Estimated by a model fitted to DFT

[ML-predicted r2SCAN+rVV10] Fm-3m PaAs(100) on R-3m RbDyO2(10-11) (remark: this method failed a lab check: work of separation): work of separation W_sep = 1.32 J m⁻²
[ML-predicted r2SCAN+rVV10] Fm-3m TaN(100) on F-43m Li2AgSb(100) (remark: this method failed a lab check: work of separation): work of separation W_sep = 1.2 J m⁻²